Task: estimate the ML-HSE06 result for Nb9O21(AsO4) (space group I-4).
Answer: estimated bandgap energy 3.7 eV

Q: What does ML-HSE06 give for Sc₉CuSi₁₂Bi₁₂ (space group Fmmm, no. 69)?
A: The estimated bandgap energy is 0.0 eV.

Q: What does ML-HSE06 give for Ba₂₄Zr₅IrO₃₆ (space group P-3, no. 147)?
A: The estimated bandgap energy is 2.0 eV.

Task: estimate the ML-HSE06 result for C₂H₆Cl₆O₂ (space group I4₁22, no. 98).
Answer: estimated bandgap energy 5.3 eV

Q: What does ML-HSE06 give for Cu₄Mn₅O₁₇ (space group P-1, no. 2)?
A: The estimated bandgap energy is 0.9 eV.

Task: estimate the ML-HSE06 result for TlSr₂SbO₆ (space group C2/m, no. 12).
Answer: estimated bandgap energy 2.2 eV

Task: estimate the ML-HSE06 result for Sr₂ScO₃Br (space group C2, no. 5).
Answer: estimated bandgap energy 5.3 eV

Task: estimate the ML-HSE06 result for RbAu(IO₃)₄ (space group C2, no. 5).
Answer: estimated bandgap energy 3.7 eV

Task: estimate the ML-HSE06 result for KHg₃Cd₃AsP₃Se₁₂ (space group R3, no. 146).
Answer: estimated bandgap energy 1.7 eV

Q: What does ML-HSE06 give for FePd₃Pt (space group P-1, no. 2)?
A: The estimated bandgap energy is 0.0 eV.

Q: What does ML-HSE06 give for GdCd₃P₃ (space group P6₃/mmc, no. 194)?
A: The estimated bandgap energy is 1.2 eV.

Q: What does ML-HSE06 give for La2OBr3 (space group C2/m)?
A: The estimated bandgap energy is 1.5 eV.

Q: What does ML-HSE06 give for Ga₃AuO (space group Imma, no. 74)?
A: The estimated bandgap energy is 0.0 eV.

Task: estimate the ML-HSE06 result for Mo₅N₄ (space group P3m1, no. 156).
Answer: estimated bandgap energy 0.0 eV

Q: What does ML-HSE06 give for LaY₂Al₂S₇ (space group P6/mmm, no. 191)?
A: The estimated bandgap energy is 0.0 eV.

Task: estimate the ML-HSE06 result for K3FCl2 (space group P-3m1).
Answer: estimated bandgap energy 6.8 eV

Task: estimate the ML-HSE06 result for Bi₂Ge₂O₇ (space group C2/m, no. 12).
Answer: estimated bandgap energy 3.1 eV

Task: estimate the ML-HSE06 result for Tl2InBi3O9 (space group P-1).
Answer: estimated bandgap energy 2.7 eV

Task: estimate the ML-HSE06 result for CaLa₂Al₂TiO₉ (space group P3c1, no. 158).
Answer: estimated bandgap energy 4.8 eV

Q: What does ML-DD-r2SCANH with spin-orbit coupling give for Sr2InPN4 (space group Pmn21)?
A: The estimated bandgap energy is 2.3 eV.

Task: estimate the ML-HSE06 result for Li6MgO4 (space group Fd-3m).
Answer: estimated bandgap energy 6.3 eV

Task: estimate the ML-HSE06 result for Bi₂NiSiS₆ (space group I4/mcm, no. 140).
Answer: estimated bandgap energy 1.3 eV

Task: estimate the ML-HSE06 result for Cu3Fe2PO6 (space group R-3c).
Answer: estimated bandgap energy 1.9 eV

Task: estimate the ML-HSE06 result for C₇H₅O₂I (space group P2₁, no. 4).
Answer: estimated bandgap energy 3.8 eV

Q: What does ML-HSE06 give for Cs3CoFe3S8 (space group P1)?
A: The estimated bandgap energy is 1.5 eV.

Task: estimate the ML-HSE06 result for TiGeCl₆ (space group Fm-3m, no. 225).
Answer: estimated bandgap energy 2.1 eV

Task: estimate the ML model of an optimally tuned hybrid result for ordered In₀.₅Al₀.₅O (space group Pna2₁, no. 33).
Answer: estimated bandgap energy 2.5 eV

Q: What does ML-HSE06 with spin-orbit coupling give for Cs₂KScSb₂ (space group Ibam, no. 72)?
A: The estimated bandgap energy is 1.5 eV.

Task: estimate the ML-HSE06 result for BaAg₂HfSe₃S (space group P1, no. 1).
Answer: estimated bandgap energy 1.5 eV

Q: What does ML-HSE06 give for GaAl3N4 (space group Pmn21)?
A: The estimated bandgap energy is 5.1 eV.

Task: estimate the ML-HSE06 result for NdGaSnTe4As2 (space group P-1) (remark: 4f levels left out).
Answer: estimated bandgap energy 0.7 eV

Q: What does ML-HSE06 give for Cs10Sr3Ag2SbAs6 (space group P63/mmc)?
A: The estimated bandgap energy is 0.4 eV.